At the ML-r²SCAN+rVV10 level, the europium bromide EuBr2 (space group P2_1/c) (temperature: 300 K) shows a κ_L of 0.65 W m-1 K-1. According to ML-DFT-r2SCAN, Ta3Mn4As2Au6F15 (space group C2/m) (temperature: 300 K) has a κ_L of 1.27 W m-1 K-1. According to ML-r²SCAN+rVV10, KAgHfCl6 (space group P-31c) (at 300 K) has a κ_L of 0.51 W m-1 K-1. According to ML-DFT-r2SCAN, La2TiWO7Cl2 (space group P4_2/m) (temperature: 300 K) has a κ_L of 2.75 W m-1 K-1.